Estimated by a model fitted to DFT

surrogate HSE06 run on β-Ga2O3, single Ni interstitial directly beside P occupying one Ga site (remark: shallow levels aren't counted) finished: +4/+3 thermodynamic level (from VBM) = 1.93 eV